Rough figures, taken from calculations and perturbed at random

Task: estimate the approximate HSE result for Bi on Ge's site next to S on Ge's site in diamond-cubic Ge in Fd-3m.
Answer: (-1/+1) thermodynamic transition level above the valence band edge 0.88 eV